Surrogate-model predictions for possibly hypothetical materials.

ML-r2SCAN meta-GGA gives Mo$_2$PdPt$_6$ (space group P42$_1$2) a largest spin moment within a sphere of 0.50 μB. ML-r2SCAN meta-GGA predicts that Mg$_2$Al$_5$Ni$_4$Pd$_6$ (space group Immm) has a largest spin moment within a sphere of 0.32 μB. ML-r2SCAN meta-GGA predicts that CaMgIr$_2$Rh$_2$ (space group P-6) has a largest spin moment within a sphere of 0.34 μB. ML-r2SCAN meta-GGA predicts that WCrP2 (space group Pmc21) has a largest spin moment within a sphere of 1.91 μB.